Estimated by a model fitted to DFT

{"formula": "SiC", "case": "interstitial Mn atoms with charge 0, 3C", "xc": "surrogate r2SCAN", "migration energy [eV]": 2.52}
{"formula": "ZrO2", "case": "0 state of C(i), monoclinic", "xc": "ML-estimated r2SCAN", "kinetic barrier to long-range diffusion [eV]": 2.02}
{"formula": "SnO2", "sg": "P42/mnm", "case": "Pd migration by the interstitial mechanism, rutile, charge +4", "xc": "ML-estimated r2SCAN", "long-range migration barrier [eV]": 1.31}
{"formula": "BN", "sg": "P63/mmc", "case": "Al migration by the interstitial mechanism, hexagonal, charge 0", "xc": "surrogate HSE06", "migration barrier [eV]": 0.37}
{"formula": "In2O3", "sg": "Ia-3", "case": "+3 state of I_O bound to a nearest-neighbour O vacancy, bixbyite", "xc": "ML-r2SCAN", "migration barrier [eV]": 2.42}
{"formula": "zinc-blende GaSb", "case": "interstitial Br atoms in charge state -1", "xc": "ML-predicted HSE06", "energy barrier for diffusion (excluding formation) [eV]": 1.06}
{"formula": "LaAlO3", "sg": "R-3c", "case": "S_i in the 0 charge state, rhombohedral", "xc": "surrogate r2SCAN", "rate-limiting migration barrier [eV]": 1.21}
{"formula": "Sc2O3", "sg": "Ia-3", "case": "Lu on Sc moving with a neighbouring V_Sc with charge -3, bixbyite", "xc": "ML-estimated r2SCAN", "kinetic barrier to long-range diffusion [eV]": 3.04}
{"formula": "Ga2O3", "sg": "C2/m", "case": "-3 state of interstitially diffusing N, β-phase", "xc": "ML-predicted HSE06", "hopping barrier for long-range diffusion [eV]": 1.53}
{"formula": "InP (indium phosphide)", "case": "diffusion of interstitial vanadium, 1+ charge state", "xc": "estimated DFT-r2SCAN", "migration barrier [eV]": 1}
{"formula": "Cu2O", "case": "interstitially diffusing Mn, q = +1, cuprite", "xc": "surrogate HSE06", "migration energy [eV]": 0.62}
{"formula": "YOF", "case": "Pd atom at an interstitial site in charge state 0, rhombohedral", "xc": "ML-estimated r2SCAN", "diffusion barrier [eV]": 1.24}